Output of a DFT surrogate for possibly hypothetical materials

Calculations on a-(ZrO$_2$)$_{0.794}$(BaO)$_{0.127}$(La$_2$O$_3$)$_{0.058}$(HfO$_2$)$_{0.021}$ with ML-r2SCAN+rVV10 (remark: a learned potential made the glass) yield a modulus of elasticity of 109 GPa.
With ML-r²SCAN, we obtain for the Ta$_6$PtAl(210) surface in Pm$\bar{3}$ a γ$_{surf}$ of 2.64 J/m^2.
With ML-r2SCAN+rVV10, we obtain for La$_6$MnCd$_2$Bi$_{12}$ in Cmmm a bulk modulus of 55 GPa.
Calculations on substitutional fluorine on the oxygen site (F$_{\mathrm{O}}$) in Mg$_3$Al$_4$O$_9$ in P$\bar{1}$ (in the growth environment that most promotes this defect) with ML-r2SCAN with HSE06 band edges (remark: further charges may be stable) yield a defect formation energy with E$_F$ halfway between the VBM and CBM of -0.33 eV.